Machine-learning estimates, not calculations

Q: What does ML-predicted HSE06 give for Hf substituting for Ga next to a V_N vacancy in wurtzite GaN?
A: The binding energy (positive if they attract) (Fermi level at the conduction band's bottom) is 1.16 eV.